Surrogate-model predictions

Formula; Theory; Remark; Result
Ir2P(100) [Fm-3m]/Sr2ZnN2(001) [I4/mmm] interface; estimated r2SCAN+rVV10; this method failed a lab check: work of separation; work of separation (WoS) 2.86 J/m2
ZrRu(110) [Pm-3m]/Ni3C(10-14) [R-3c] interface; estimated r2SCAN+rVV10; -; work of separation (WoS) 4.61 J/m2
PtO2(010) [Pnnm]/CaTiO3(100) [Pnma] interface; estimated r2SCAN+rVV10; -; work of separation (WoS) 1.9 J/m2
ZrC(100) [Fm-3m]/CoGe(110) [C2/m] interface; estimated r2SCAN+rVV10; -; work of separation (WoS) 2.53 J/m2
P-6m2 ZrTe(10-11) on Pm-3m YbIn(111); estimated r2SCAN+rVV10; -; work of separation (WoS) 1.99 J/m2
Pnma NiGe(101) on Pnma HfSi(001); estimated r2SCAN+rVV10; -; work of separation (WoS) 3.1 J/m2
PdHg(101) [P4/mmm]/TiN(100) [Fm-3m] interface; estimated r2SCAN+rVV10; -; work of separation (WoS) 1.5 J/m2
Y2BiO2(103) [I4/mmm]/LaCu2(10-10) [P6/mmm] interface; estimated r2SCAN+rVV10; -; work of separation (WoS) 1.7 J/m2
Y-terminated aluminium diboride-structured YB2(0001) covered by Pt(111); estimated r2SCAN+rVV10; this method has passed no lab check, and failed one on pairs that react; interfacial cleavage energy 4.83 J/m2
CuAl2-structured W2B(101) covered by Ca(111); estimated r2SCAN+rVV10; this method has passed no lab check, and failed one on pairs that react; interfacial cleavage energy 2.59 J/m2
VH2(111) [Fm-3m]/Fe2B(001) [I4/mcm] interface; estimated r2SCAN+rVV10; -; work of separation (WoS) 4.06 J/m2
NbAs2(20-1) [C2/m]/Cs2P3(001) [Fmmm] interface; estimated r2SCAN+rVV10; this method failed a lab check: work of separation; work of separation (WoS) 0.46 J/m2
InF3(10-14) [R-3c]/CaCO3(10-14) [R-3c] interface; estimated r2SCAN+rVV10; -; work of separation (WoS) 1.68 J/m2
CuAl2(101) [I4/mcm]/LaScO3(001) [Pnma] interface; estimated r2SCAN+rVV10; this method failed a lab check: work of separation; work of separation (WoS) 1.57 J/m2
Cu3Au(111) on Ta2Si(101) (CuAl2 structure); estimated r2SCAN+rVV10; this method has passed no lab check, and failed one on pairs that react; interfacial cleavage energy 3.54 J/m2
Bi(0001) [R-3m]/Nb2B3(010) [Cmcm] interface; estimated r2SCAN+rVV10; -; work of separation (WoS) 1.59 J/m2
Ca-terminated orthorhombic perovskite-structured CaSnO3(010) covered by Cu3Au(111); estimated r2SCAN+rVV10; this method failed a lab check: a work of adhesion's change between two substrates; interfacial cleavage energy 0.96 J/m2
Fm-3m Al(100) on P63/mmc Os(0001); estimated r2SCAN+rVV10; -; work of separation (WoS) 4.45 J/m2
Pm-3n Nb3Pt(100) on Pnma Sb2S3(100); estimated r2SCAN+rVV10; this method failed a lab check: work of separation; work of separation (WoS) 2.86 J/m2
Cu2GeTe3(010) [Imm2]/GeS(001) [Pnma] interface; estimated r2SCAN+rVV10; this method failed a lab check: work of separation; work of separation (WoS) 0.32 J/m2
TiN(001) on Nb2C(01−11) (anti-CdI2 structure); estimated r2SCAN+rVV10; this method has passed no lab check, and failed one on pairs that react; interfacial cleavage energy 2.9 J/m2
ScPt(111) [Pm-3m]/BaCu2S2(101) [Pnma] interface; estimated r2SCAN+rVV10; this method failed a lab check: work of separation; work of separation (WoS) 1.68 J/m2
PaN(100) [Fm-3m]/MgCN2(01-12) [R-3m] interface; estimated r2SCAN+rVV10; this method failed a lab check: work of separation; work of separation (WoS) 0.93 J/m2
FeB-structured ZrSi(111) covered by Sr(001); estimated r2SCAN+rVV10; this method has passed no lab check, and failed one on pairs that react; interfacial cleavage energy 1.46 J/m2